Machine-learned estimates follow: all values approximate what the named method would give, and none is a calculation or measurement. Some random noise has been added.

If ML-predicted r2SCAN is used for a film of Ir(111) on HfO2(101) (tetragonal zirconia structure) with F at an areal density of 11.1 nm^-2 at the interface (remark: not checked against measurements), the resulting relaxed separation energy per unit area is about 1.8 J/m².
The short answer is that the ML-predicted HSE06 overall binding energy for the dopant-decorated vacancy P2Mg2V in Ge (remark: all defects neutral) is about 4.8 eV.
As for the Li interstitial and H occupying one Ge site side by side in SiGe, the complex binding energy (sum of the two neutral formation energies minus that of the neutral pair) with ML-predicted HSE06 comes out at 1.7 eV.
With ML-predicted HSE06, the complex binding energy (sum of the two neutral formation energies minus that of the neutral pair) for an extra Ag atom between lattice sites and the Na interstitial in adjacent positions in the In2O3 (Ia-3) lattice is about 0.32 eV.
ML-predicted HSE06 | an interstitial Fe atom in the first coordination shell of the Ag-on-Si substitution in silicon | pair binding strength (energy by which the neutral pair lies below its separate neutral constituents) | about 1.51 eV
Our ML-predicted r2SCAN+rVV10 estimate of the work of separation after relaxation for an overlayer of Cr(110) on N-ended TaN(11-21) (ε-TaN structure) with N at a coverage of 3/4 ML at the buried interface (remark: this method has passed no lab check, and failed one on pairs that react) is 1.78 J/m2.
Modelling the 1NN complex of substitutional P on the Mo site with Te at a site normally held by S in MoS2 (P63/mmc) (remark: all defects neutral) with ML-predicted HSE06, one finds that the defect-pair binding energy is 0.5 eV.
Evaluating the interstitial binding energy (relative to the existing neutral cluster and a distant neutral interstitial, positive if bound) for Si containing the Ni_i defect attached to a complex of one vacancy and four N on adjoining lattice sites with ML-predicted HSE06 gives 1.0 eV.
If ML-predicted HSE06 is used for N on the O sublattice immediately neighbouring one Si atom in place of a host O atom in ZrO2 (P21/c), the resulting binding energy (separated minus paired, all defects neutral) is 1.5 eV.
In the ML-predicted r2SCAN description of an interface between Cu2As and Si(001) containing an extra Al atom between lattice sites (remark: an idealized interface), the interface segregation energy (referenced to the dopant inside the semiconductor, negative if the best interface site attracts it) is -2.01 eV.
Method: ML-predicted HSE06; property: pair binding strength (energy by which the neutral pair lies below its separate neutral constituents); structure: the nearest-neighbour pair of F occupying one N site and one C atom in place of a host N atom in wurtzite GaN; value: 3.0 eV.
For the interface between Cr(110) and NbO(110) (niobium monoxide structure) containing an amount of C equivalent to 3/4 ML (remark: this method has passed no lab check, and failed one on pairs that react), we find the ML-predicted r2SCAN+rVV10 relaxed work of adhesion to be about 2.5 J/m2.
Within the ML-predicted HSE06 approximation, the pair binding energy (neutral charge states, negative if unbound) for a complex of one Na atom in place of a host Hf atom and an empty O lattice site at nearest-neighbour separation in monoclinic HfO2 takes the value 7.58 eV.
